gallium niobate (Pnc2) | ML-r2SCAN meta-GGA | hole mass 3.10 m_0
AlInAu₆Sr₂ (C2/m) | ML-r2SCAN meta-GGA | estimated E_gap 0.00 eV
Zn₃Ca₁₀Ge₃P₆N₆ (P1) | ML-r2SCAN+rVV10 | average electron effective mass 0.65 m_0
AlHg₄Ag₈Ge₃O₁₆(111̄) surface (P1) | ML-r2SCAN meta-GGA | surface energy per unit area 0.51 J/m^2
Y4Te5 (Immm) | ML-r2SCAN meta-GGA | G-modulus 29.6 GPa
Sc₅Si₃ (P6₃/mcm) | ML-r2SCAN meta-GGA | room-temperature resistivity 97 μΩ·cm
GaSb (Cmcm), (010) surface | ML-RPBE | WF 4.35 eV
Ag₂B₂TeS₃ (C2) | ML-r2SCAN meta-GGA | bulk modulus 82 GPa
Ga₇InSb₈ (F4̄3m), Ga_In + In_Ga antisite pair, charge: 0 | ML-r2SCAN+rVV10 | defect formation energy E_form of a closely spaced antisite pair -0.18 eV
ScS (100) (Fm3̄m)/Ni₃Sn₄ (201̄) (C2/m) junction | ML-r2SCAN+rVV10 (remark: this method failed a lab check) | work of separation 1.30 J/m^2
YB₄ (100) (P4/mbm)/TiO₂ (112) (I4₁/amd) junction | ML-r2SCAN+rVV10 (remark: this method failed a lab check) | work of separation 1.74 J/m^2
Al (100) (Fm3̄m)/MoTe₂ (0001) (P6₃/mmc) | ML-r2SCAN+rVV10 with HSE06 band edges (remark: this method failed a lab check) | n-SBH 0.40 eV
NbTlZnO₅ (C2/c) | ML-HSE06 hybrid DFT | high-frequency dielectric constant 4.79
copper, W in dilute solid solution | ML-r2SCAN meta-GGA | enthalpy of solution from the pure element 2.58 eV
ZrMgGdSe₂(114) surface (I4/mmm) | ML-r2SCAN meta-GGA | surface energy per unit area 0.73 J/m^2
SiO₂–HfPt interface | ML-r2SCAN meta-GGA (remark: a learned potential made the glass) | unrelaxed work of adhesion 2.16 J/m^2
P63mc CdBr2(0001) [4H polytype] on Pnma CaTiO3(001) | ML-r2SCAN+rVV10 with HSE06 band edges | valence band lineup (CdBr₂ measured from CaTiO₃) -0.88 eV
Al₂O₃–Os₃Ti interface | ML-r2SCAN meta-GGA (remark: a learned potential made the glass; this method failed a lab check) | Φm,eff 4.32 eV
Sn₂Nb₂Te₂O₁₃(010) surface (P2₁/m), from the bulk band edges | ML-r2SCAN meta-GGA | ionization potential (IP) 7.38 eV
MoGe₇Zn₅ (Imm2) | ML-r2SCAN meta-GGA | Drude plasma frequency 2.65 eV
aluminum (P6₃/mmc), Cr in dilute solid solution | ML-r2SCAN meta-GGA | enthalpy of solution from the pure element -0.23 eV
K2TlCrF6 (Immm) | ML-r2SCAN+U | ΔEf -2.89 eV atom⁻¹
Zn₃GeO (Pm3̄m), oxygen vacancy diffusion, ion charge: -2, path: the easiest | ML-r2SCAN on a learned potential's paths | Em 1.62 eV
AlₓGa₁₋ₓAs (x = 0.875)/MgₓCd₁₋ₓS (x = 0.375) on a (001) InP substrate | ML-HSE06 + spin-orbit coupling (remark: this method failed a lab check) | conduction band lineup (Mg₀.₃₇₅Cd₀.₆₂₅S measured from Al₀.₈₇₅Ga₀.₁₂₅As) -0.43 eV
CsPSe₂S (P4̄) | ML-r2SCAN+rVV10 | estimated E_gap 1.89 eV
BaSr7MnGe7O24 (P-31c), (10-10) surface | ML-r2SCAN meta-GGA | surface energy per unit area 1.10 J/m^2
Os₂GaPaY (P2₁/m) | ML-r2SCAN meta-GGA | ΔEf -0.45 eV atom⁻¹
Sr₂RbCl₅(100) surface (Cmmm) | ML-r2SCAN+rVV10 | ionization potential (IP) 6.92 eV
Y3Ni3Bi8Sb2 (Imm2) | ML-r2SCAN+rVV10 | estimated E_gap 0.00 eV
VNi3 on β-Ga2O3(001) | ML-r2SCAN with HSE06 band edges (remark: this method failed a lab check) | n-SBH 0.23 eV
BaO₂ (001) (I4/mmm)/Cu₂ZnSnS₄ (001) (I4̄) junction | ML-r2SCAN+rVV10 (remark: this method failed a lab check) | work of separation 0.66 J/m^2
GaAs (F-43m), Mo on As's site | ML-HSE06 hybrid DFT (remark: further charges may be stable) | (0/-) defect level above the top of the valence band 0.78 eV